Estimates, from a fitted model

# ML-estimated coefficient of thermal conductivity [W/(m K)]; ML-estimated point of fusion [kelvin]; ML-estimated mean atomic volume [Å^3]; ML-estimated hardness [HV]; ML-estimated Debye temperature θ_D [K]
BaSiS0.45O2.55: 2.02 1600 18.1 494 330
Ba0.98Eu0.02AuP: 2.00 1500 25 327 235
Br2Xe: 1.06 350 38 57 102
Ba3Co2N6: 2.29 1200 18.3 443 272
Cd0.1Mn0.9Te: 1.61 1300 27 127 183
K3Tb2I6Cl3: 0.52 880 38 73 129
P0.99Sb0.01: 18.5 890 19.9 400 304
Mn3Te6As2: 1.41 900 27 125 165
Ti0.85V0.15Se: 2.18 1800 17.6 428 358
ZrPtBi: 5.2 1600 21 394 206
Mn4Nb2Ag3GeP31: 3.33 1200 17.0 849 498
Hf0.95Ti0.05Te2: 2.08 1600 29 128 168
SrOsSb3: 5.2 1400 26 360 209
Nb4SbHO12: 1.49 1400 12.1 729 412
Ba2Hf(OH)8: 1.09 910 10.8 182 316
Na2Ho2In2S7: 1.31 1300 24 233 234